Estimates for ideal, clean interfaces

We ran estimated r2SCAN+rVV10 on Ga2O3(01-12) (R-3c)/Al2O3(01-12) (R-3c) and found that its work of separation is 4 J/m².
When PdGa(100) (P2_13)/Co(100) (Fm-3m) is calculated with estimated r2SCAN+rVV10, the work of separation is 3.5 J/m².